{"compound": "Mg in the Ta matrix (T = 500 K)", "method": "ML-r2SCAN", "intergranular segregation free energy [eV]": -0.65}